Neural-network predictions for possibly hypothetical materials (not simulated directly):

Crystal  Theory  Remark  n-type Schottky barrier height [eV]
tetragonal NbRu(101) contact on hexagonal WSe2(0001)  ML-r2SCAN+rVV10 with HSE06 band edges  this method failed a lab check  0.55
α-Al(111) contact on columbite-type MgNb2O6(100)  ML-r2SCAN+rVV10 with HSE06 band edges  this method failed a lab check  1.13
orthorhombic PtGe2(010) contact on ZrWO4(010) (Pnna)  ML-r2SCAN+rVV10 with HSE06 band edges  this method failed a lab check  0.56
Fm-3m YSb(100) on Immm RbO(001)  ML-r2SCAN+rVV10 with HSE06 band edges  this method failed a lab check  2.68
tetragonal Mo5Si3(100) contact on hexagonal AlN(0001)A, lattice match 3  ML-r2SCAN+rVV10 with HSE06 band edges  this method failed a lab check  2.60
P63/mmc Hf(10-11) on I-42m Cu2CdSnS4(001)  ML-r2SCAN+rVV10 with HSE06 band edges  this method failed a lab check  0.41
face-centered cubic Pt(111) contact on double perovskite Ca3WO6(010), lattice match 3  ML-r2SCAN+rVV10 with HSE06 band edges  this method failed a lab check  1.54
R-3m Sb(0001) on P212121 GeF2(101)  ML-r2SCAN+rVV10 with HSE06 band edges  this method failed a lab check  2.20
cubic Fe(110) contact on rhombohedral GaBO3(10-14)  ML-r2SCAN+rVV10 with HSE06 band edges  this method failed a lab check  1.96
cubic FeNi3(100) contact on γ-Ca2GeO4(100)  ML-r2SCAN+rVV10 with HSE06 band edges  this method failed a lab check  1.33
face-centered cubic Au(111) contact on orthorhombic perovskite GdGaO3(001)  ML-r2SCAN+rVV10 with HSE06 band edges  this method failed a lab check; 4f levels left out  3.02
trigonal NiTe2(0001) contact on cubic SiC2N4(100)  ML-r2SCAN+rVV10 with HSE06 band edges  this method failed a lab check  3.33
inverse perovskite Ti3InN(100) contact on cubic SiC2N4(111)  ML-r2SCAN+rVV10 with HSE06 band edges  this method failed a lab check  2.51
orthorhombic YSi(111) contact on cubic NaBr(100), lattice match 2  ML-r2SCAN+rVV10 with HSE06 band edges  this method failed a lab check  1.42
tetragonal TaAs(001) contact on hexagonal CdSe(11-20)  ML-r2SCAN+rVV10 with HSE06 band edges  this method failed a lab check  -0.21
tetragonal MoB(001) contact on trigonal SrZn2As2(0001)  ML-r2SCAN+rVV10 with HSE06 band edges  this method failed a lab check  0.48
face-centered cubic Pd(111) contact on rhombohedral SrCeN2(10-14)  ML-r2SCAN+rVV10 with HSE06 band edges  this method failed a lab check  0.83
hexagonal MoC(10-10) contact on hexagonal BeO(11-20)  ML-r2SCAN+rVV10 with HSE06 band edges  this method failed a lab check  5.27
delafossite PtCoO2(01-12) contact on cubic CaTe(100)  ML-r2SCAN+rVV10 with HSE06 band edges  this method failed a lab check  1.37
hexagonal Mg(0001) contact on wurtzite-stannite Cu2ZnSiS4(010)  ML-r2SCAN+rVV10 with HSE06 band edges  this method failed a lab check  1.03
Pm-3m NbRh3(100) on R-3m NaN3(01-12)  ML-r2SCAN+rVV10 with HSE06 band edges  this method failed a lab check  1.99
α-Ta(110) contact on cubic Cu3NbS4(110)  ML-r2SCAN+rVV10 with HSE06 band edges  this method failed a lab check  0.78
P42/mnm IrO2(100) on P-4m2 Ga2AsP(100) [zincblende (110)]  ML-r2SCAN+rVV10 with HSE06 band edges  this method failed a lab check  1.26
orthorhombic Cu3Ge(100) contact on tetragonal CuInSe2(101)  ML-r2SCAN+rVV10 with HSE06 band edges  this method failed a lab check  -0.01